All results below come from a machine-learned surrogate that estimates what the named method would give; none is a calculation or measurement. Some random noise has been added.

The estimated r2SCAN+rVV10 number for the impurity-modified work of separation of a layer of Ti(0001) on a substrate of AlF3(10-10) (rhombohedral trifluoride structure) with 9.2e14 N atoms per square centimetre sandwiched between them (remark: this method failed a lab check: a work of adhesion's change between two substrates) is about 1.3 J/m2.
Note that the estimated HSE06 neutral binding energy (referenced to the two isolated neutral defects, positive if pairing is favoured) for the Se_O substitutional defect immediately neighbouring a single W interstitial in θ-Al2O3 is about 0.00 eV.
Property: segregation energy (best interface site versus semiconductor bulk, negative values favour pile-up); system: Be on a host lattice site at an interface site in the CuAl/Si(001) stack (remark: an idealized interface); estimated r2SCAN value: -1.56 eV.
Entry for the complex formed when the N_i defect joins a vacancy with three Bi on neighbouring lattice sites in Ge (remark: all defects neutral): estimated HSE06 interstitial trapping energy = 1.5 eV.
Within estimated r2SCAN, the segregation energy per dopant atom for interstitial Mn at the interface of Si(001) with an overlayer of Hf3Si2 (remark: an idealized interface) comes to about -2.5 eV.
[estimated r2SCAN] The segregation energy (minimum dopant energy over interface sites minus its energy within the semiconductor) for a substitutional B atom at the boundary between Si(001) and a film of amorphous SnO2 (remark: an idealized interface; a learned potential made the glass) is -0.8 eV.
The estimated HSE06 value of the neutral complex binding energy for the Mo-on-La substitution adjacent to vanadium substituting for La in hexagonal La2O3 is 0.1 eV.
Result for Bi(0001)/HfSi2(111) (C49 structure) with H at 1.71 monolayer coverage between film and substrate (remark: this method has passed no lab check, and failed one on pairs that react), estimated r2SCAN+rVV10 level, film-substrate work of separation (including relaxation, with the impurity remaining on the surface where it is more stable): 0.50 J/m².
Estimated bulk-to-interface segregation energy for interstitial Sc at the interface of Cr3Si on Si(110) (remark: an idealized interface) (estimated r2SCAN): about -3.0 eV.
For the defect-pair binding energy for a defect pair in hafnon, HfSiO4 with the Hf_i defect next to one W atom in an interstitial position (remark: all defects neutral), the estimated HSE06 value is about 1.7 eV.
For La at a site normally held by Ge as a nearest neighbour of substitutional Co on the Ge site in rutile GeO2, the binding energy (cost of moving the two defects far apart, all species neutral) at the estimated HSE06 level of theory is 0.4 eV.
Our estimated HSE06 estimate of the neutral-pair binding energy for the nearest-neighbour configuration of an interstitial Mn atom and one Pt atom in place of a host Ge atom in SiGe, ordered as zinc blende (the real alloy is random) is 1.7 eV.
As for a substitutional P atom at the interface between TaS2 and Si(001) (remark: an idealized interface), the bulk-to-interface transfer energy (dopant energy at the best interface site minus that in the semiconductor) with estimated r2SCAN comes out at -0.5 eV.
For the binding energy (drop in energy from two distant neutral defects to one neutral pair) of the nearest-neighbour configuration of one Zr atom in place of a host B atom and H at a site normally held by As in zinc-blende BAs, estimated HSE06 yields 4.2 eV.
For reference, the estimated HSE06 trapping energy (energy released when the neutral cluster binds one more neutral interstitial) for silicon containing an extra Ni atom between lattice sites attached to a vacancy decorated with three Ga on adjacent substitutional sites is 2.1 eV.
For the CaGe/SiGe(001) interface with Zn substituting for Si (remark: an idealized interface), the dopant segregation energy at the estimated r2SCAN level of theory is -0.95 eV.
